# Surrogate-model predictions

ML-r2SCAN predicts that Ti4W2Si3 [P4_2/mnm] has an interband ε2 (3 eV) of 16.7. ML-r2SCAN predicts that Ag6Au [R-3m] has a vibrational free energy (200 K) of -19.0 meV/atom. ML-r2SCAN predicts that LiY9Zr4Se2S6 [P1] has a permittivity at 633 nm (ε1) of -0.2. ML-HSE06 gives the (010) surface of Mg3Ga2P4 [Pbam] (from the bulk band edges) an electron affinity of 2.98 eV. ML-r2SCAN predicts that V3Cr2Al2 [R-3m] has a states at the Fermi level of 0.558 per eV per atom. ML-r2SCAN+U+rVV10 gives K6ZrTi4In3I18Br6 [P-4b2] an electron density of states mass of 4.4 m_e. ML-r2SCAN+rVV10 predicts that amorphous Mg37Zn32Ge24Se7 oxide (remark: a learned potential made the glass) has a mean coordination of the cations of 4.53. ML-r2SCAN gives La5NiCu2 [I4/mcm] a spin polarisation at Fermi level of 1 %. ML-r2SCAN predicts that Li7Ge2B3O12 [P-4] (at 300 K) has a lattice thermal conductivity of 8.3 W/(m K). ML-r2SCAN gives Ba2BiPdC3N3 [P-1] a hole mass (along c) of 0.49 m_e. ML-r2SCAN+U gives TiFeO4 [C2/m] a vibrational free energy (298 K) of 50 meV/atom. ML-r2SCAN gives SrMgPd2Ti2 [P-3m1] a reflectance (550 nm) of 52.5 %. ML-r2SCAN+rVV10 shifted to the HSE06 gap predicts that S16H12INO2 [P-1] has an onset of direct absorption at 1 per μm of 3.05 eV. ML-r2SCAN predicts that La3Ir2Zn [Pnma] has a density of 9.5 g/cm³. ML-r2SCAN gives CuMg2 [P63/mmc] a spin polarisation at Fermi level of -1 %. ML-r2SCAN gives IrPt3Zn4 [P4/mmm] a states at Fermi level of 0.242 per eV per atom.